According to ML-r2SCAN+rVV10, I19Mg3Sb3Tl4 (R-3) has a predicted VBM–CBM gap of 2.06 eV. At the ML-r2SCAN+rVV10 level, Eu4OBr6 (P63mc) shows a bulk modulus K of 36.2 GPa. According to ML-r2SCAN, a (001)-oriented surface of F6GaNOZn (C2/m) has an ionization potential of 7.63 eV. At the ML-r2SCAN with HSE06 band edges level, the Fe_Ni defect in nickel fluoride (NiF2) (Fm-3m) (remark: further charges may be stable) shows a (0/1+) donor level above the valence band of 3.37 eV. At the ML-r2SCAN level, an amorphous SiO2/HfO2 gate stack with 50% Nb–50% Tm oxide dipole layer (remark: a learned potential made the glass; this method failed a lab check; the HfO2 is largely crystalline) shows a V_t shift of -0.078 V. According to ML-r2SCAN, the V_Sc^{×} defect in Au11Ba4Bi6ScTe2 (Pmm2) (scandium-rich environment) has a formation energy E_f of 3.11 eV. According to ML-r2SCAN, a (0001)-oriented surface of AuNa3O12Ru4 (R3) has a surface energy σ of 0.57 J m⁻². According to ML-r2SCAN, Dy3Ga3Ho2O16Si2 (P-1) has a m_h* of 6.3 m₀. According to ML-r2SCAN+rVV10, hexagonal LaZn5(0001) grown on rhombohedral Al2O3(01-12) (remark: this method failed a lab check) has a work of separation (WoS) of 1.24 J m⁻². At the ML-r2SCAN with HSE06 band edges level, the Ba_i defect in barium metasilicate (BaSiO3) (Pm-3m) (in the growth limit that most favours this defect) (remark: further charges may be stable) shows a formation energy (E_F = E_g/2) of 8.19 eV. At the ML-r2SCAN, quasi-harmonic to first order level, Fe6MoTa2 (P63mc) shows an α_V/3 at 300 K (r2SCAN) of 7.3 ppm/°C. According to ML-r2SCAN, a crystalline Ti3Ag gate on Al2O3 (remark: a learned potential made the glass; this method failed a lab check) has an eWF of 3.75 eV.